Neural-network predictions (not simulated directly):

ML-r²SCAN+rVV10 gives a film of NiAl(110) on Si-terminated W5Si3(110) (remark: this method failed a lab check) a work of separation of 2.9 J m-2.
ML-r²SCAN+rVV10 gives a film of Re(0001) on layered boron nitride-structured BN(0001) (remark: this method failed a lab check) a work of separation of 0.6 J m-2.
ML-r²SCAN+rVV10 gives Al(111) on NbN(110) (rock salt structure) (remark: this method failed a lab check) a work of separation of 2.9 J m-2.
ML-r²SCAN+rVV10 gives Sb(0001) on B-ended W2B(001) (CuAl2 structure) (remark: this method failed a lab check) a work of separation of 1.1 J m-2.
ML-r²SCAN+rVV10 predicts that a film of Zn(0001) on VB(111) (remark: this method failed a lab check) has a work of separation of 2.5 J m-2.
ML-r²SCAN+rVV10 predicts that a film of Pb(111) on Sr-terminated SrZrO3(010) (remark: this method failed a lab check) has a work of separation of 0.5 J m-2.
ML-r²SCAN+rVV10 predicts that a film of Al3Sc(111) on Li2O(110) (remark: this method failed a lab check) has a work of separation of 1.1 J m-2.
ML-r²SCAN+rVV10 predicts that a film of Cu(111) on Ni2Si(210) (remark: this method failed a lab check) has a work of separation of 3.4 J m-2.
ML-r²SCAN+rVV10 gives a film of Pb(111) on Ta2O5(111) (remark: this method failed a lab check) a work of separation of 0.4 J m-2.
ML-r²SCAN+rVV10 predicts that a film of Fe(110) on W2C(101) (remark: this method failed a lab check) has a work of separation of 4.4 J m-2.
ML-r²SCAN+rVV10 predicts that Re(0001) on HfO2(100) (polar orthorhombic hafnia structure) (remark: this method failed a lab check) has a work of separation of 1.8 J m-2.
ML-r²SCAN+rVV10 gives Ag(111) on Nb-ended NbB2(0001) (aluminium diboride structure) (remark: this method failed a lab check) a work of separation of 3.3 J m-2.
ML-r²SCAN+rVV10 predicts that a film of CuAu(101) on rock salt-structured TaN(001) (remark: this method failed a lab check) has a work of separation of 2.4 J m-2.
ML-r²SCAN+rVV10 predicts that a film of Rh(001) on corundum-structured In2O3(11−20) (remark: this method failed a lab check) has a work of separation of 2.1 J m-2.
ML-r²SCAN+rVV10 predicts that a film of Ga(010) on Li2O(110) (remark: this method failed a lab check) has a work of separation of 1.0 J m-2.
ML-r²SCAN+rVV10 predicts that AgMg(110) on ZrO2(−111) (baddeleyite structure) (remark: this method failed a lab check) has a work of separation of 1.1 J m-2.